| crystal | functional | remark | hole barrier from the first layer into the second [eV] |
|---|---|---|---|
| InAs/In0.75Ga0.25As0.5P0.5 (substrate: ZnTe(110)) | ML-HSE06 + spin-orbit coupling | this method failed a lab check | 0.09 |
| In0.25Al0.4375Ga0.3125Sb/In0.375Al0.625As0.125Sb0.875 (substrate: AlAs0.125P0.875(001)) | ML-HSE06 + spin-orbit coupling | this method failed a lab check | 0.18 |